In₀.₇₅Ga₀.₂₅As₀.₈₁₂₅Sb₀.₁₈₇₅–AlSb₀.₈₇₅As₀.₁₂₅ heterointerface, (001) orientation, at the in-plane lattice constant of AlP₀.₀₆₂₅Sb₀.₉₃₇₅ | ML-HSE06 with spin–orbit coupling (remark: this method failed a lab check) | valence band offset of the first layer with respect to the second layer: 0.09 eV